Predictions of a model fitted to DFT for materials that may not exist (not first-principles results)

[ML-r2SCAN+rVV10] Ca4As2O (I4/mmm): shear modulus = 46.2 GPa
[ML-DFT (r2SCAN)] ReTaGe (P-62m): shear modulus = 109 GPa